Machine-learning estimates, not calculations

Within ML-predicted HSE06, P_O-O_i in baddeleyite-type HfO2 (remark: shallow levels aren't counted) is found to have a (3+/+) transition level above the valence band of 2.67 eV.
Within ML-HSE06, P_Si-Cu_i in quartz (SiO2) (space group P3_221) (remark: shallow levels aren't counted) is found to have a (2+/0) transition level above the valence band of 3.85 eV.
Within ML-HSE06, K_Si-O_C in 4H-SiC (remark: shallow levels aren't counted) is found to have a (+/0) donor level above the valence band of 0.91 eV.